Approximate values: calculated results with some random noise added.

According to approximate HSE06, the complex binding energy for neutral pair from neutral constituents (positive means attraction) for a complex of C-site P and Si-site P (P_C–P_Si) in 4H-SiC equals 0.8 eV.
In approximate HSE06, the complex binding energy for neutral pair from neutral constituents (positive means attraction) associated with a complex of Be at a substitutional site and Ge at a substitutional site (Be_C–Ge_C) in diamond (C) is 2.93 eV.
With the approximate HSE06 functional, the complex binding energy for neutral pair from neutral constituents (positive means attraction) for a complex of Se-site P and W-site Re (P_Se–Re_W) in 2H-WSe₂ (remark: the donor level of Re_W is probably too deep) works out to 1.71 eV.
Note that the approximate HSE06 complex binding energy for neutral pair from neutral constituents (positive means attraction) for B on Ga's site next to Si on Ga's site in zinc-blende GaAs (F-43m) is about 0.11 eV.
Approximate HSE06 puts the complex binding energy for neutral pair from neutral constituents (positive means attraction) for a complex of Ga-site B and As-site C (B_Ga–C_As) in GaAs at 0.2 eV.
[approximate HSE06] The complex binding energy for neutral pair from neutral constituents (positive means attraction) for a complex of O-site N and O-site N (N_O–N_O) in zircon (ZrSiO₄) is about 1.9 eV.
Within approximate HSE06, the complex binding energy for neutral pair from neutral constituents (positive means attraction) for C on O's site next to Sn on Hf's site in monoclinic HfO2 (P21/c) comes to 0.72 eV.
Method: approximate HSE06; property: complex binding energy for neutral pair from neutral constituents (positive means attraction); structure: a complex of Si-site Al and a vacant Si site (Al_Si–Va_Si) in 4H-SiC (remark: Al_Si–v_Si(0) can rearrange into a lower defect; Al_Si–v_Si can rearrange into a lower defect; v_Si can rearrange into a lower defect); value: 0.35 eV.
If approximate HSE06 is used for Ti on Zr's site next to a vacancy of Zr in monoclinic ZrO2 (P21/c) (remark: the host may rearrange around Ti_Zr–v_Zr(0); Ti_Zr–v_Zr can rearrange into a lower defect; the host may rearrange around v_Zr(0); v_Zr can rearrange into a lower defect), the resulting complex binding energy for neutral pair from neutral constituents (positive means attraction) is 0.73 eV.
The approximate HSE06 result for the complex binding energy for neutral pair from neutral constituents (positive means attraction) of Mg on Al's site next to Si on Al's site in rhombohedral LaAlO3 (R-3c) is about 5.47 eV.
[approximate HSE06] The complex binding energy for neutral pair from neutral constituents (positive means attraction) for Ga on Al's site next to Hf on Al's site in theta-Al2O3 (C2/m) is about -0.3 eV.
Going by approximate HSE06, the complex binding energy for neutral pair from neutral constituents (positive means attraction) for N on O's site next to a vacancy of O in alpha-quartz SiO2 (P3221) (remark: N_O–v_O(0) has rearranged away from the named sites) should be about 1.70 eV.
As for a complex of Hf-site La and Hf-site La (La_Hf–La_Hf) in ordered Hf₀.₅Zr₀.₅O₂ (Pc, #7, an ordered alloy) (remark: the host may rearrange around La_Hf–La_Hf(0); La_Hf–La_Hf can rearrange into a lower defect), the complex binding energy for neutral pair from neutral constituents (positive means attraction) with approximate HSE06 comes out at -0.06 eV.
